Estimated by a model fitted to DFT

- GaSb, Ta on interstitial sites [+2], zinc-blende: ML-r2SCAN kinetic barrier to long-range diffusion 1.56 eV
- Al2O3 (space group C2/m), W_Al–V_Al complex, q = 0, θ-phase: estimated r2SCAN energy barrier for diffusion (excluding formation) 3.29 eV
- ZrO2, Be_Zr–V_Zr complex [-6], monoclinic: ML-estimated r2SCAN migration energy 1.88 eV
- BN (space group P63/mmc), Nb atom at an interstitial site with charge +1, hexagonal: surrogate HSE06 migration barrier 0.37 eV
- AlAs, interstitial Sn atom carrying total charge +4, zinc-blende: estimated r2SCAN long-range migration barrier 2.19 eV
- diamond, As in interstitial configuration [-1]: estimated r2SCAN energy barrier for diffusion (excluding formation) 4.72 eV
- germanium, Co in interstitial configuration in charge state +2: surrogate r2SCAN migration barrier 0.37 eV
- GeO2 (space group P42/mnm), diffusing Co interstitials carrying total charge 0, rutile: ML-predicted r2SCAN energy barrier for diffusion (excluding formation) 0.28 eV
- Si, Sn_Si + V_Si complex in the -2 charge state, diamond-cubic: ML-HSE06 migration barrier 1.59 eV
- Si2N2O, interstitial Sn atom [+2], orthorhombic: ML-estimated HSE06 hopping barrier for long-range diffusion 0.95 eV
- BAs (space group F-43m), Ru migration by the interstitial mechanism, zinc-blende, charge 0: estimated HSE06 kinetic barrier to long-range diffusion 1.79 eV
- InP (space group F-43m), migration of interstitial Ni, zinc-blende, charge +2: surrogate HSE06 energy barrier for diffusion (excluding formation) 1 eV
- SiC, Re_int in the +1 charge state, 3C: ML-predicted r2SCAN activation energy for migration 2.29 eV
- Y3Al5O12 (space group Ia-3d), S migration by the vacancy mechanism, garnet, on O's site, paired with a vacancy of O, charge +2: estimated r2SCAN migration barrier 1.9 eV
- AlN, Sb interstitial in charge state 0, wurtzite: surrogate r2SCAN hopping barrier for long-range diffusion 1.38 eV
- TiO2 (space group I41/amd), +3 state of Br_O with a neighbouring V_O, anatase: ML-predicted r2SCAN long-range migration barrier 1.94 eV
- rock-salt MgO, 0 state of interstitial Pt atoms: estimated r2SCAN migration barrier 0.69 eV
- YOF, -2 state of Nb_Y–V_Y pair, rhombohedral: ML-estimated HSE06 migration barrier 3.14 eV
- CoSi2, O_Si–V_Si pair, fluorite-type: ML-predicted r2SCAN diffusion barrier 1.93 eV
- HfO2 (space group P21/c), interstitial Fe diffusion, monoclinic, charge 0: ML-HSE06 migration barrier 2.34 eV
- TiC (space group Fm-3m), Zr(C) diffusing via V(C), rock-salt: ML-estimated r2SCAN migration enthalpy 5.04 eV
- YF3, mobile interstitial Zr, q = +4, orthorhombic: ML-r2SCAN migration enthalpy 2.33 eV
- Sc2O3 (space group Ia-3), S migration by the interstitial mechanism, bixbyite, charge -2: ML-predicted r2SCAN rate-limiting migration barrier 1.88 eV
- BeO (space group P63mc), Te migration by the vacancy mechanism, wurtzite, on O's site, paired with a vacancy of O, charge +2: ML-r2SCAN migration barrier 3.79 eV
- HfZrO4, Cu interstitial [0], ordered ferroelectric: estimated r2SCAN migration enthalpy 1.21 eV
- La2O3 (space group P-3m1), interstitial Ag atoms [+2], hexagonal: ML-r2SCAN rate-limiting migration barrier 1.11 eV
- In2O3, +2 state of C_int, bixbyite: ML-predicted HSE06 diffusion barrier 1.68 eV
- zinc-blende ZnTe, S_i carrying total charge +2: ML-r2SCAN rate-limiting migration barrier 0.68 eV